Machine-learning estimates, not calculations

1. diamond-cubic Ge (space group Fd-3m), carbon interstitial beside arsenic substituting for germanium: estimated HSE06 (remark: shallow levels aren't counted) CBM-referenced depth of ε(+1/0) 0.37 eV
2. hexagonal La2O3, Si at a site normally held by La and Si substituting for La side by side: estimated HSE06 (remark: shallow levels aren't counted) E_C − ε(+2/0) 0.87 eV
3. bromellite (BeO), Ge on Be's site next to O on Be's site: estimated HSE06 (remark: shallow levels aren't counted) 0/-1 transition level relative to the CBM (downward) 3.65 eV
4. alpha-quartz SiO2, Ca_Si substitution beside carbon at an oxygen site: ML-HSE06 (remark: shallow levels aren't counted) distance of the -1/-2 level below the conduction band 2.02 eV
5. β-Si3N4, complex of a single Si vacancy and the Fe_i defect at nearest-neighbour separation: estimated HSE06 (remark: shallow levels aren't counted) CBM-referenced depth of ε(0/-1) 3.65 eV
6. monoclinic HfO2, Si_Hf-K_i pair: surrogate HSE06 (remark: shallow levels aren't counted) distance of the +1/0 level below the conduction band 1.16 eV
7. wurtzite GaN, Lu_Ga-P_N complex: ML-HSE06 (remark: shallow levels aren't counted) energy of the +5/+4 transition below the conduction band bottom 3.16 eV
8. corundum (Al2O3), Ge on the Al sublattice in the first coordination shell of Sb substituting for Al: ML-predicted HSE06 (remark: shallow levels aren't counted) -3/-5 thermodynamic level below the CBM 0.04 eV
9. InGaZnO4 (space group P2/m), B at an In site next to W on the In site, an ordered alloy: ML-estimated HSE06 (remark: shallow levels aren't counted) distance of the +2/+1 level below the conduction band 0.23 eV
10. monoclinic ZrO2 (space group P21/c), nearest-neighbour configuration of the W_Zr substitutional defect and the Nb-on-Zr substitution: ML-predicted HSE06 (remark: shallow levels aren't counted) depth of the 0/-1 level below the CBM 0.79 eV
11. zincite (ZnO), single Zn vacancy with interstitial F as its nearest neighbour: ML-predicted HSE06 (remark: shallow levels aren't counted) -1/-2 level below the conduction band minimum 0.76 eV
12. bixbyite In2O3 (space group Ia-3), complex of calcium substituting for indium and a scandium atom occupying an indium site: ML-predicted HSE06 (remark: shallow levels aren't counted) +1/0 transition level relative to the CBM (downward) 2.12 eV
13. tetragonal SrTiO3, first-neighbour pair formed by an extra N atom between lattice sites and one In atom in place of a host Sr atom: ML-predicted HSE06 (remark: shallow levels aren't counted) +1/0 transition level relative to the CBM (downward) 1.26 eV
14. wurtzite AlN, Be on Al's site next to interstitial Ni: surrogate HSE06 (remark: shallow levels aren't counted) ε(0/-1) measured down from the conduction band edge 2.17 eV
15. tetragonal GeO2, Ga in place of one Ge atom paired with a Ni_Ge substitution: ML-HSE06 (remark: shallow levels aren't counted) charge transition level (0/-1) below the conduction band minimum 3.04 eV
16. cubic AlAs, interstitial Mn beside C substituting for As: estimated HSE06 (remark: shallow levels aren't counted) 0/-1 level below the conduction band minimum 0.15 eV